Surrogate-model predictions

compound  method  remark  work of separation [J/m²]
TlAgTe(001) (Pnma) on GaN(110) (F-43m)  estimated r2SCAN+rVV10  -  0.92
K2S(111) (Fm-3m) on ZnSiO3(100) (C2/c)  estimated r2SCAN+rVV10  -  1.2
Ni2B(110) (I4/mcm) on SrMg2N2(0001) (P-3m1)  estimated r2SCAN+rVV10  this method failed a lab check: work of separation  2.23
I4/mmm ZrH2(101) on Pnma Co2Si(100)  estimated r2SCAN+rVV10  -  3.38